Machine-learning estimates, not calculations

Fm-3m ErAs(100) on Cmcm Sr3Sn2O7(100) by surrogate r2SCAN+rVV10 (remark: this method failed a lab check: work of separation) -> work of separation W_sep 1.4 J/m²
NaYS₂(101̄1) with a WSi₂(001) overlayer by surrogate r2SCAN+rVV10 (remark: this method failed a lab check: work of separation) -> work of separation W_sep 0.9 J/m²
V₂B₃(010) with a Ta(100) overlayer by surrogate r2SCAN+rVV10 -> work of separation W_sep 4.9 J/m²
SnO(001) with a ZrGe₂(010) overlayer by surrogate r2SCAN+rVV10 (remark: this method failed a lab check: work of separation) -> work of separation W_sep 1.4 J/m²
R-3m Ti5Al2C3(0001) on Pm-3m YAg(111) by surrogate r2SCAN+rVV10 -> work of separation W_sep 3 J/m²
rhombohedral Al₂O₃(0001) with a PbBi₂S₄(001) overlayer by surrogate r2SCAN+rVV10 -> work of separation W_sep 0.9 J/m²
Xe(110) with an Ag(100) overlayer by surrogate r2SCAN+rVV10 (remark: this method failed a lab check: work of separation) -> work of separation W_sep 0.2 J/m²
Ge(100) with a Bi₂In₄S₉(100) overlayer by surrogate r2SCAN+rVV10 -> work of separation W_sep 0.7 J/m²
P63/mmc Tb(0001) on P63/mmc Nb2AlC(0001) by surrogate r2SCAN+rVV10 -> work of separation W_sep 3.4 J/m²
Sr₃GaN₃(0001) with a RuAl(111) overlayer by surrogate r2SCAN+rVV10 (remark: this method failed a lab check: work of separation) -> work of separation W_sep 2.9 J/m²
ZnGeP₂(110) with a HfRu(110) overlayer by surrogate r2SCAN+rVV10 (remark: this method failed a lab check: work of separation) -> work of separation W_sep 2.9 J/m²
LaRh(010) with a Pd₂B(110) overlayer by surrogate r2SCAN+rVV10 -> work of separation W_sep 2.2 J/m²
Fm-3m Pt(100) on Pnnm CuSe2(001) by surrogate r2SCAN+rVV10 -> work of separation W_sep 2.6 J/m²
Ti₃AlN(110) with a Pb(110) overlayer by surrogate r2SCAN+rVV10 -> work of separation W_sep 2.6 J/m²
Pm-3n Cr3Si(111) on P-3m1 MgI2(0001) by surrogate r2SCAN+rVV10 (remark: this method failed a lab check: work of separation) -> work of separation W_sep 0.5 J/m²
Fm-3m Pd(111) on I-43m Li3NbO4(110) by surrogate r2SCAN+rVV10 (remark: this method failed a lab check: work of separation) -> work of separation W_sep 1 J/m²
MgI₂(0001) with a SrSn(010) overlayer by surrogate r2SCAN+rVV10 (remark: this method failed a lab check: work of separation) -> work of separation W_sep 0.3 J/m²
Ga(010) on an Y₂SiO₅(001) (X2 oxyorthosilicate type) substrate by surrogate r2SCAN+rVV10 (remark: this method failed a lab check: a work of adhesion's change between two substrates) -> work of separation W_sep 0.9 J/m²
P63/mmc Mo2GaC(0001) on Fm-3m LaMg3(111) by surrogate r2SCAN+rVV10 -> work of separation W_sep 3.4 J/m²
SrHg(110) with a PrB₆(111) overlayer by surrogate r2SCAN+rVV10 -> work of separation W_sep 1.3 J/m²
P63/mmc Ru(10-11) on R-3 ScCl3(0001) by surrogate r2SCAN+rVV10 (remark: this method failed a lab check: work of separation) -> work of separation W_sep 0.4 J/m²
Pm-3m LaPd3(100) on Pm-3m CoGa(110) by surrogate r2SCAN+rVV10 -> work of separation W_sep 3.2 J/m²
ZnSnP₂(110) with a CaZrO₃(001) overlayer by surrogate r2SCAN+rVV10 -> work of separation W_sep 1.2 J/m²
La₂BiO₂(101) with a tetragonal YSi₂(101) overlayer by surrogate r2SCAN+rVV10 -> work of separation W_sep 1.8 J/m²
P63/mmc Co(10-11) on I4/mmm In(101) by surrogate r2SCAN+rVV10 -> work of separation W_sep 2.4 J/m²
YTaO₄(001) with a Lu(101̄0) overlayer by surrogate r2SCAN+rVV10 (remark: this method failed a lab check: work of separation) -> work of separation W_sep 2 J/m²
B₆P(0001) with a Ti₂GaN(0001) overlayer by surrogate r2SCAN+rVV10 (remark: this method failed a lab check: work of separation) -> work of separation W_sep 5.8 J/m²
YP(100) with a β-W(100) overlayer by surrogate r2SCAN+rVV10 -> work of separation W_sep 2.7 J/m²
Cmcm Pd3Te2(010) on R-3m NaInS2(10-14) by surrogate r2SCAN+rVV10 (remark: this method failed a lab check: work of separation) -> work of separation W_sep 1 J/m²
ZrB₁₂(110) with a Sr(101̄0) overlayer by surrogate r2SCAN+rVV10 -> work of separation W_sep 2.7 J/m²
DyCl₃(001) with an YSF(0001) overlayer by surrogate r2SCAN+rVV10 -> work of separation W_sep 0.3 J/m²
ScNi₂(111) with a PdTe₂(0001) overlayer by surrogate r2SCAN+rVV10 -> work of separation W_sep 2.7 J/m²